Predictions of a model fitted to DFT for known or invented materials

Calculations on Ni2Zn3Au in P6/mmm, no. 191 with ML-r2SCAN meta-GGA yield a bare plasma frequency ω_pl of 5.9 eV.
Calculations on Ba2Au4Sn3Sb in P-4m2 with ML-r2SCAN meta-GGA yield a bare plasma frequency ω_pl of 4.2 eV.
Calculations on La2Pt2Zn3 in C2/m, no. 12 with ML-r2SCAN meta-GGA yield a bare plasma frequency ω_pl of 3.8 eV.
Calculations on BaHfSe2 in P63/mmc with ML-r2SCAN+rVV10 yield a bare plasma frequency ω_pl of 2.2 eV.
Calculations on BaPdAl9 in P63/mmc, no. 194 with ML-r2SCAN meta-GGA yield a bare plasma frequency ω_pl of 4.2 eV.
Calculations on Co3Ni8Sn in R3m, no. 160 with ML-r2SCAN meta-GGA yield a bare plasma frequency ω_pl of 4.4 eV.
Calculations on Ca3Ni5 in P63/mmc, no. 194 with ML-r2SCAN meta-GGA yield a bare plasma frequency ω_pl of 2.6 eV.
With ML-r2SCAN meta-GGA, we obtain for YMg5Pt6 in P2/m, no. 10 a bare plasma frequency ω_pl of 5.7 eV.
Calculations on Fe5Ge2 in C2/m, no. 12 with ML-r2SCAN meta-GGA yield a bare plasma frequency ω_pl of 5.1 eV.
Calculations on Cu3Zn5 in Cmmm with ML-r2SCAN meta-GGA yield a bare plasma frequency ω_pl of 9.1 eV.
Calculations on Zr4Os5Ga in P4/mmm, no. 123 with ML-r2SCAN meta-GGA yield a bare plasma frequency ω_pl of 4.3 eV.
With ML-r2SCAN meta-GGA, we obtain for Hf4ZrZn in P-1, no. 2 a bare plasma frequency ω_pl of 2.7 eV.